Machine-learning estimates, not calculations

crystal & space group & case & theory & result \\
\hline
diamond cubic Si & Fd-3m & Ge on Si's site next to interstitial Cl & estimated HSE06 & neutral binding energy -0.05 eV \\
CuAu-type InGaAs2 & - & nearest-neighbor pair of an extra, interstitial Li atom and a Be_Ga substitution, an ordered alloy & estimated HSE06 & binding energy for Be_Ga(-1) + Li_i(+1) → Be_Ga–Li_i(0) 0.33 eV \\